Rough figures, taken from calculations and perturbed at random.

At the approximate DFT-r2SCAN level, the vacancy formation energy for diffusion of the Cr_Ti-V_Ti complex in hcp titanium is 2.1 eV.
The approximate DFT-r2SCAN functional places the vacancy formation energy for Mo migration by the vacancy mechanism in Ru (P63/mmc, hcp, on Ru's site, paired with a vacancy of Ru) at about 2.3 eV.
Next is diffusion of the Ge_Ru-V_Ru complex in ruthenium metal (Ru), where approximate DFT-r2SCAN puts the vacancy formation energy at 2.81 eV.
In the case of diffusion of the Nb_Ti-V_Ti complex in hcp titanium, the vacancy formation energy from approximate DFT-r2SCAN is 2.31 eV.
The predicted vacancy formation energy for diffusion of the Re_Ir-V_Ir complex in iridium (Ir), using approximate DFT-r2SCAN, is 1.7 eV.
In approximate DFT-r2SCAN, the vacancy formation energy associated with diffusion of the Ag_Cu-V_Cu complex in copper (Cu) is about 1.19 eV.
The approximate DFT-r2SCAN result for the vacancy formation energy of diffusion of the Ta_Al-V_Al complex in aluminium (Al) is about 0.59 eV.
